Neural-network predictions (not calculations).

With ML-r2SCAN, we obtain for CsTaWO₅F₂ in Cm (calculated at 300 K) a κ_lat without phonon-isotope scattering of 1.83 W m⁻¹ K⁻¹. Calculations on TaOI₃ in C2/m (calculated at 300 K) with ML-r2SCAN+rVV10 yield a κ_lat without phonon-isotope scattering of 3.3 W m⁻¹ K⁻¹.